ML estimates for real and hypothetical materials:

[ML-r²SCAN+rVV10] monolayer PbI2 on W(110): unrelaxed work of separation = 2.02 J/m²
[ML-r²SCAN+rVV10] Ir(111) contact to 1L PtS2: unrelaxed work of separation = 1.78 J/m²